Values estimated by a neural network for possibly hypothetical materials (not simulated directly)

With ML-r2SCANh, we obtain for monoclinic Ge2 Hf1 N10 Zr1 (space group P21/c, monoclinic) an electronic dielectric constant of 4.92. With ML-r2SCAN and r2SCAN+rVV10, we obtain for orthorhombic Ag2 Ge1 S3 (space group Cmc21, orthorhombic) an electronic dielectric constant of 7.10. With ML-r2SCAN, we obtain for rhombohedral C4 Ga1 N1 Si4 (space group R3m, rhombohedral) a r2SCAN-calculated ε_inf of 6.38. Calculations on Ca5(AsO4)3Cl (space group P-1) with ML-r2SCAN yield an electronic dielectric constant of 3.01.